Estimates, from a fitted model

Table. ML-estimated shear modulus [gigapascals].
La3Zr3SbP5, 54
V2Si2O, 90
cubic perovskite rubidium strontium fluoride, 22
Cr2SbC, 67
SeF4, 7.0
Mg2Sb4Sr3 [C2/m], 24
Rb3Zn6S5Cl5, 13
MnSnF4, 19
SrH4Mo0.05S0.95O6, 15
PbAu4, 21
Pb2.16Sn0.84O4, 28
GaZr4N3, 110
Cu3P7Rh3S7, 63
Ta0.9Mn0.1C0.99, 200
Cu0.97Fe0.03, 49
LiCaAlN2, 90
BaSr3As6O19, 40
LuMo2, 53
Lu1.98Pr0.02Zr2O7, 90
selenium diiodide, 6.3
Al2(CuGe)3 [P-1], 41
RbNa6Cr2Cl13, 10
Zn3In2(GeS4)3, 21
Be2SiH2O5 [No. 44], 51
Ti3Al1.1C0.9Si0.9 [P63/mmc], 110
Ti2AlSi2, 100
Cl2S4, 5.2
Zr2AlAs, 71
Zr3SiC2, 120
Os0.5Ir0.5O2, 100
Al0.8Co6.32H0.66W0.22, 71
Mg2Be4Co3Mo3N10, 120